Machine-learning estimates, not calculations

At the surrogate HSE06 level, Lu on La's site next to Mg on Al's site in rhombohedral LaAlO3 in R-3c shows an association energy ((Lu_La-Mg_Al)•• formed from Lu_La• + Mg_Al•, positive = bound) of 0.23 eV.
At the ML-estimated HSE06 level, a Ga_Si-Ti_Hf pair in HfSiO4 in I41/amd, tetragonal shows an association energy (Fermi energy at the valence band edge, positive = bound) of 0.26 eV.
According to surrogate HSE06, a F_i-Li_i pair in monoclinic HfO2 has an association energy ((F_i-Li_i)• formed from F_i× + Li_i•, positive = bound) of 0.45 eV.
At the surrogate HSE06 level, Nb on Si's site next to Zr on Si's site in β-Si3N4 in P63/m shows an association energy ((Nb_Si-Zr_Si)′′ formed from Nb_Si′ + Zr_Si′, positive = bound) of 0.48 eV.
According to ML-estimated HSE06, As on Zr's site next to a vacancy of O in HfZrO4 in Pc (an ordered alloy) has an association energy (Fermi energy at mid-gap, positive = bound) of 0.6 eV.
At the ML-HSE06 level, an Au_C-P_Si pair in 4H-SiC shows an association energy ((Au_C-P_Si)′ formed from Au_C′′ + P_Si•, positive = bound) of 2.01 eV.
At the ML-predicted HSE06 level, Ca on In's site next to Sr on In's site in zinc-blende InP in F-43m shows an association energy ((Ca_In-Sr_In)′′ formed from Ca_In′ + Sr_In′, positive = bound) of -0.33 eV.
At the estimated HSE06 level, an In_Sr-V_Ti pair in tetragonal TiSrO3 shows an association energy ((In_Sr-V_Ti)′′′ formed from In_Sr• + V_Ti′′′′, positive = bound) of 0.31 eV.
According to ML-predicted HSE06, As on N's site next to Re on Ga's site in wurtzite GaN in P63mc has an association energy (neutral defects, positive = bound) of 0.59 eV.
At the estimated HSE06 level, an Ag_Si-Li_i pair in Si shows an association energy (neutral defects, positive = bound) of 1.2 eV.
At the ML-HSE06 level, Be on Si's site next to interstitial Cr in alpha-quartz SiO2 in P3221 shows an association energy (Fermi energy at the conduction band edge, positive = bound) of 0.24 eV.
According to ML-estimated HSE06, an Al_Zn-Be_Zn pair in ZnO has an association energy (neutral defects, positive = bound) of -0.02 eV.
At the estimated HSE06 level, a H_i-Na_i pair in GaP shows an association energy (neutral defects, positive = bound) of 2.13 eV.
At the ML-predicted HSE06 level, a Cl_O-P_O pair in wurtzite BeO in P63mc, hexagonal shows an association energy (neutral defects, positive = bound) of 6.31 eV.
According to ML-predicted HSE06, S on Ge's site next to interstitial Be in diamond-cubic Ge in Fd-3m has an association energy (Fermi energy at mid-gap, positive = bound) of 1.33 eV.
According to surrogate HSE06, an Al_In-Mo_In pair in bixbyite In2O3 has an association energy (Fermi level at the host's own trapped hole's level, positive = bound) of -0.1 eV.